Output of a DFT surrogate for materials that may not exist (not first-principles results)

Calculations on W(110) on V-ended VB2(0001) (aluminium diboride structure) with ML-r²SCAN+rVV10 (remark: this method failed a lab check) yield an interface separation energy of 6.2 J m⁻².
Calculations on Ag8Re4Br11 (P1) with ML-r²SCAN+U yield a hole effective mass mp* of 5 mₑ.
Calculations on P4_2/mnm CoF2(100) with a P-4m2 Ga2AsP(100) [zincblende (110)] overlayer with ML-r²SCAN+rVV10 (remark: this method failed a lab check) yield a work of separation per unit area of 0.8 J m⁻².
Calculations on a (0 0 1)-oriented surface of K2MgCl4 (I4/mmm) (from the bulk band edges) with ML-r²SCAN+rVV10 yield an ionization potential (IP) of 6.6 eV.
Calculations on La2Pd3Ga2 (Cmcm) with ML-r2SCAN yield a ρ(300 K) of 99 μΩ-cm.
With ML-r²SCAN+rVV10 with HSE06 band edges, we obtain for Pm-3m FeNi3(111)/P-3m1 CaMg2As2(0001) (remark: this method failed a lab check) an n-type Schottky barrier of 0.7 eV.
With ML-r2SCAN, we obtain for Mg3Al3Fe5Sb2 (Immm) a ΔEf of -0.1 eV atom⁻¹.
With ML-r2SCAN, we obtain for amorphous B65Cu21Si14 oxide (remark: a learned potential made the glass) a low-frequency dielectric constant of 4.8.
With ML-r2SCAN, we obtain for RbSmS2 (R-3m) an electronic dielectric permittivity εel (r2SCAN meta-GGA) of 4.5.
With ML-r²SCAN+rVV10, we obtain for Pm-3m SrTiO3(100) with a Fm-3m SrF2(110) overlayer (remark: this method failed a lab check) a work of separation per unit area of 1.1 J m⁻².
Calculations on Tb2InSbO7 (Imma) with ML-r2SCAN yield a low-frequency dielectric constant of 20.
Calculations on the Pt host with C solute at T = 600 K with ML-r2SCAN yield a grain-boundary segregation free energy ΔG_seg of -0.4 eV.
With ML-RPBE, we obtain for the (10-1) surface of CuAl5C6 (C2/m) an Ead of Cl using RPBE of -1.1 eV.
With ML-r2SCAN, we obtain for Ba11Lu24MgO48 (Imm2) a predicted E_gap of 3.4 eV.
Calculations on the SrZrxSn1−xO3 (x = 0.75)/Ba0.5Ca0.5Zr0.25Hf0.75O3 heterojunction, pseudomorphic on KTa0.75Sb0.25O3(001) with an ML model of a dielectric-dependent hybrid+SOC (remark: this method failed a lab check) yield a conduction band step from the first layer to the second layer of -0.4 eV.
Calculations on amorphous Si98Sc2 oxynitride with 23% N with an ML model of a learned potential yield a density (d) of 2.5 g cm⁻³.